Task: estimate the ML-HSE06 result for the VMgSrF₆ (101̄2) surface [P3̄1c] (from the bulk band edges).
Answer: ionization energy 4.87 eV

Task: estimate the ML-r²SCAN result for La5Mg4In [P4/mmm].
Answer: modulus of elasticity in shear 20.6 GPa

Task: estimate the ML-r²SCAN result for PdCoO2 on InAs(110).
Answer: specific interface energy γi -1.38 J/m2

Q: What does an ML model of a dielectric-dependent hybrid with spin–orbit coupling give for the junction between KTa₀.₅Nb₀.₅O₃ and BaSnO₃, pseudomorphic on LaInO₃(001) (remark: this method failed a lab check)?
A: The conduction band offset Ec(BaSnO₃) − Ec(KTa₀.₅Nb₀.₅O₃) is -0.40 eV.

Q: What does ML-r²SCAN give for a single yttrium impurity atom in fcc Sn?
A: The ΔH_sol (elemental solute reference) is -1.12 eV.

Q: What does ML-RPBE give for the BiY₃S₂ (011̄2) surface [P3̄m1]?
A: The Cl adsorption energy (RPBE) is -2.16 eV.

Q: What does ML-HSE06 give for WK₂O₄ [Pnma]?
A: The clamped-ion dielectric permittivity ε(∞) is 2.48.

Task: estimate the ML-r2SCAN+U result for the Cr₂GeSb₄O₁₃ (0 1 1) surface [P1̄].
Answer: ionization energy 5.63 eV

Task: estimate the ML-r²SCAN result for NbTbO₄ [P4/nmm] (temp. 300 K).
Answer: lattice thermal conductivity κl in the absence of isotopic disorder 5.0 W/(m K)

Task: estimate the ML model of a dielectric-dependent hybrid with spin–orbit coupling result for the junction between β-(Al₀.₇₅In₀.₂₅)₂O₃ and β-Ga₂O₃, pseudomorphic on β-Al₁.₅In₀.₂₅Ga₀.₂₅O₃(001) (remark: this method failed a lab check).
Answer: valence band offset Ev(β-Al₁.₅In₀.₅O₃) − Ev(β-Ga₂O₃) -0.19 eV

Task: estimate the ML-r²SCAN result for a TaN gate on ZrO₂, with 7 interfacial O atoms per nm² (remark: a learned potential made the glass; this method failed a lab check).
Answer: effective work function 4.87 eV

Q: What does ML-HSE06 give for C₁₅H₁₀Br₄N₂ [P1̄]?
A: The estimated energy gap is 3.63 eV.

Q: What does ML-r2SCANh give for TiPoO₄ [P2₁]?
A: The ε(0) is 50.5.

Task: estimate the ML-r2SCAN and HSE06 result for ZnScGaO4 [P4322].
Answer: clamped-ion dielectric permittivity ε(∞) 3.78

Q: What does ML-r²SCAN give for RuO₂ on top of Ge(111)?
A: The specific interface energy γi is -1.75 J/m2.

Q: What does ML-r²SCAN give for the (101) surface of FeAsTe [Pbca] (from the bulk band edges)?
A: The ionization energy is 4.87 eV.